Machine-learning estimates, not calculations

Crystal & Symmetry & Case & Method & Remark & Result \\
\hline
monoclinic HfO2 & P21/c & Nb on Hf's site next to Ta on Hf's site & ML-predicted HSE06 & shallow levels aren't counted & (-/2-) double acceptor level above the valence band 5.38 eV \\
4H-SiC & No. 186 & (Ga_Si–F_Si) defect complex & ML-HSE06 & - & association energy for F_Si′ + Ga_Si′ -> (F_Si-Ga_Si)′′ (energy released on pairing) 0.04 eV \\